Neural-network predictions (not simulated directly)

LiTlPdF6(100) slab [P2], from the bulk band edges by ML-HSE06 hybrid DFT → ionization energy 8.8 eV
K4RhO5 [Imm2] by ML-r2SCAN meta-GGA → electron effective mass 21 electron masses
GaSb0.8125As0.1875/Al0.0625In0.9375As heterojunction, pseudomorphic on GaSb(001) by ML-HSE06+SOC (remark: this method failed a lab check) → hole barrier from the first layer into the second 0.5 eV
amorphous Ti0.53Nb0.28Bi0.19O2.04 by ML-r2SCAN+rVV10 (remark: a learned potential made the glass) → Young's modulus 91 GPa
AgAl3P2Se2 [P-4m2], (001) surface by ML-r2SCAN meta-GGA → ionization energy 5.2 eV
amorphous Sb20Si9Te71 by ML-r2SCAN+rVV10 (remark: a learned potential made the glass) → Young's modulus 19 GPa
RuPdGaAl(212) slab [Pmmm] by ML-BEEF-vdW, on RPBE's structures → adsorption energy of H by BEEF-vdW -0.4 eV
β-In0.5Al0.5GaO3/β-Al1.25In0.5Ga0.25O3 heterojunction, pseudomorphic on β-Ga2O3(−201) by an ML model of a dielectric-dependent hybrid+SOC (remark: this method failed a lab check) → hole barrier from the first layer into the second 0.3 eV